Learned estimates of DFT results

Crystal; Space group; Method; Remark; Result
monolayer MoSSe (S side down)/Y(0001) interface; -; ML-r2SCAN+rVV10 with HSE06 band edges; this method failed a lab check; electron barrier 0.6 eV
GeF₅BN₂S; P1̄, no. 2; ML-HSE; -; predicted band gap 5.0 eV
HgMgO₂; Pnma, no. 62; ML-r²SCAN; -; electronic permittivity 4.8
Sr3Pt2; R-3; ML-r²SCAN; -; phonon-limited resistivity at 300 K 43 μΩ cm
monolayer arsenene/Mo(100) interface; -; ML-r2SCAN+rVV10 with HSE06 band edges; this method failed a lab check; electron barrier 1.1 eV
Na(110) on a MoN-terminated MoN(112̄0) substrate; -; ML-r2SCAN+rVV10; this method failed a lab check; work of separation 1.4 J/m²
monolayer BiOBr/VTe₂ interface; -; ML-r2SCAN+rVV10 with HSE06 band edges; this method failed a lab check; electron barrier 0.0 eV
TiAl(101) on WO2(111) (tugarinovite structure); -; ML-r2SCAN+rVV10; this method failed a lab check; work of separation 2.5 J/m²